Surrogate-model predictions

ML-r2SCAN+rVV10 gives the MoP (0001) [P-6m2]/B13C2 (0001) [R-3m] interface an ideal work of separation of 5.18 J m⁻².
ML-r2SCAN+rVV10 gives the HgIn (11-20) [R-3m]/ZnSiO3 (110) [C2/c] interface (remark: this method failed a lab check: work of separation) an ideal work of separation of 0.66 J m⁻².
ML-r2SCAN+rVV10 predicts that the Nb4N5 (100) [I4/m]/Zr3Al3C5 (0001) [P6_3/mmc] interface has an ideal work of separation of 2.23 J m⁻².
ML-r2SCAN+rVV10 gives the WN (0001) [P-6m2]/TaB2 (10-11) [P6/mmm] interface an ideal work of separation of 4.88 J m⁻².
ML-r2SCAN+rVV10 predicts that Fm-3m Pd(100) on Pm-3m RbMnF3(100) (remark: this method failed a lab check: work of separation) has an ideal work of separation of 0.9 J m⁻².
ML-r2SCAN+rVV10 predicts that the VB2 (10-12) [P6/mmm]/YSe (100) [Fm-3m] interface has an ideal work of separation of 2.3 J m⁻².
ML-r2SCAN+rVV10 predicts that Cmcm ScSi(010) on I-42d CuAlSe2(110) (remark: this method failed a lab check: work of separation) has an ideal work of separation of 1.36 J m⁻².
ML-r2SCAN+rVV10 predicts that the WSi2 (110) [I4/mmm]/CuSbS2 (001) [Pnma] interface (remark: this method failed a lab check: work of separation) has an ideal work of separation of 1.37 J m⁻².